Surrogate-model predictions for possibly hypothetical materials:

[ML-r²SCAN shifted to the HSE06 gap] USi7Pd2Ru7S11 [#31]: direct absorption at 589 nm = 17 per μm